Machine-learning estimates for possibly hypothetical materials.

ML-r²SCAN gives Ti$_3$TaMn (C2/m) a wavelength (dip in reflectance) of 519 nm.
ML-r2SCAN+U predicts that Be2ScFeO5 (C2) (at 300 K) has a lattice thermal conductivity of 13.2 W/(m K).
ML-r2SCAN+rVV10 predicts that Ac4SnP2 (Cmcm) has an elastic constant (C44) of 21.0 GPa.
ML-r²SCAN predicts that Sc2TiPt3 (P4/mmm) has a longitudinal sound speed of 4.30 km/s.